largely disordered HfPb on amorphous ZrO2 with 7 O/nm² between them; ML-r²SCAN (remark: a learned potential made the glass); unrelaxed work of separation: 3.9 J/m²
MgCo2P2O8 (R-3, rhombohedral); ML-r²SCAN+U and HSE06; electronic permittivity: 3.0
CaAgFeF6 (P42nm); ML-r²SCAN+U (remark: without LO-TO splitting); highest zone-center phonon frequency: 540 cm⁻¹
In0.625Ga0.375As0.875Sb0.125/Al0.4375In0.5625P on a (001) InP substrate; ML-HSE06 + SOC (remark: this method failed a lab check); electron barrier from the first layer into the second: 0.8 eV
Ag3HgInTe4 (P-43m, cubic); ML-r²SCAN+rVV10; predicted band gap: 0.0 eV
Co2As4Te3Cl2 (2L); ML-r²SCAN+rVV10 (remark: this method failed a lab check); work of separation: 0.34 J/m²
Sb in Ti at 550 K; ML-r²SCAN; free energy of segregation to grain boundaries: -0.3 eV
Sn (100) on OsO2 (101); ML-r²SCAN+rVV10 (remark: this method failed a lab check); work of separation: 1.5 J/m²
neodymium orthophosphate (NdPO4) (C2/c, monoclinic); ML-HSE06; electronic permittivity: 3.1
Pb (001) on Nb2C (01−11); ML-r²SCAN+rVV10 (remark: this method failed a lab check); work of separation: 1.8 J/m²
Yb2EuIn6Ni3 (Pnnm), (102) surface; ML-r²SCAN; surface energy: 1.0 J/m²
cubic Nb (110) deposited on tetragonal FeSn2 (100); ML-r²SCAN+rVV10 (remark: this method failed a lab check); work of separation: 3.2 J/m²
amorphous Ge79B21 oxide; ML-r²SCAN (remark: a learned potential made the glass); static dielectric constant: 5.2
AgMnInSe3 (Cm, monoclinic); ML-r²SCAN+rVV10; mean electron effective mass: 0.15 electron masses
C10H12La2O16 (P2_1/c, monoclinic), V(H); ML-HSE06 (remark: further charges may be stable); transition level above valence band (0/-1): 3.7 eV
Al2SeS(0001) surface (P3m1, trigonal), from the bulk band edges; ML-HSE06; ionization potential: 5.8 eV